Calculated results with some random noise added

{"compound": "cubic Y2O3", "space_group": "Ia-3", "system": "Al on Y's site next to Ge on Y's site", "method": "approximate HSE06", "complex binding energy (isolated defects minus complex) for neutral defects [eV]": 0.34}
{"compound": "4H-SiC", "space_group": "P63mc", "system": "Al on Si's site next to Si on C's site", "method": "approximate HSE06", "complex binding energy (isolated defects minus complex) for (Al(Si)-Si(C))⁻ from Al(Si)⁻ + Si(C)⁰ [eV]": -0.76}
{"compound": "HfZrO4 (HZO)", "space_group": "Pc", "system": "Ga-Ti pair (Ga(Hf)–Ti(Hf)), alloy in an ordered configuration", "method": "approximate HSE06", "complex binding energy (isolated defects minus complex) for (Ga(Hf)-Ti(Hf))²⁻ from Ga(Hf)⁻ + Ti(Hf)⁻ [eV]": -0.24}
{"compound": "La2O3 (lanthanum oxide)", "space_group": "P-3m1", "system": "vacancy-mediated Y diffusion on the La sublattice, hexagonal, 3- charge state", "method": "approximate HSE06", "E_mig within the (0 0 1) plane [eV]": 1.54}
{"compound": "monoclinic hafnium oxide", "system": "Zr-Cu pair (Zr(Hf)–Cu(i))", "method": "approximate HSE06", "complex binding energy (isolated defects minus complex) for EF = Ev + Eg/2 [eV]": 0.29}
{"compound": "BN (boron nitride)", "space_group": "F-43m", "system": "C-C pair (C(N)–C(N))", "method": "approximate HSE06", "donor level (0/+) above Ev [eV]": -0.09}
{"compound": "zinc-blende gallium arsenide", "system": "Cu-S pair (Cu(Ga)–S(As))", "method": "approximate HSE06", "complex binding energy (isolated defects minus complex) for (Cu(Ga)-S(As))⁻ from Cu(Ga)²⁻ + S(As)⁺ [eV]": 0.97}
{"compound": "fluorite calcium fluoride", "system": "La-vacancy pair (La(Ca)–V(F))", "method": "approximate HSE06", "complex binding energy (isolated defects minus complex) for (La(Ca)-V(F))⁻ from La(Ca)⁰ + V(F)⁻ [eV]": 0.65}